Estimated by a model fitted to DFT

We ran surrogate HSE06 on the beryllium–potassium complex (Be(i)–K(i)) in monoclinic ZrO2 (remark: shallow levels aren't counted) and found that its E(+/-) - E_VBM is 4.81 eV. We ran surrogate HSE06 on the boron–tellurium complex (B(C)–Te(C)) in 4H-SiC and found that its complex binding energy for B(C)⁻ + Te(C)²⁺ -> (B(C)–Te(C))⁺ (> 0 is attractive) is 1.1 eV.